{"compound": "amorphous silicon germanium oxynitride (Si0.94Ge0.06O1.128N0.581)", "method": "ML-r²SCAN", "remark": "a learned potential made the glass", "static dielectric constant": 5.5}
{"compound": "KScGeS4(100) slab", "space_group": "P21", "system": "from the bulk band edges", "method": "ML-r2SCAN+rVV10", "ionization potential [eV]": 5.2}
{"compound": "Cu2NiO3", "space_group": "Pmmn", "method": "ML-HSE06", "electronic permittivity": 5.5}
{"compound": "CdMnIn4O8", "space_group": "F-43m", "system": "at 300 K", "method": "ML-r2SCAN+U", "isotopically pure lattice thermal conductivity [W/(m K)]": 16}